# Values estimated by a neural network for materials that may not exist

We ran ML-r2SCAN+rVV10 on Li3LuBr6 (lithium lutetium bromide) in C2, monoclinic and found that its effective hole mass is 1.9 m₀. We ran ML-r2SCAN+rVV10 on Rb2NaNpS4 (rubidium sodium neptunium sulfide) in P2/m, monoclinic (at 300 K) and found that its kL (no isotope scattering) is 1.8 W/m-K. We ran ML-DFT (r2SCAN) on ScHfCo2 in P4/mmm and found that its estimated band gap is 0.0 eV. We ran ML-r2SCAN+rVV10 on Ag3 Se2 Ta1 Te2 in Cmm2, orthorhombic and found that its effective hole mass is 0.6 m₀.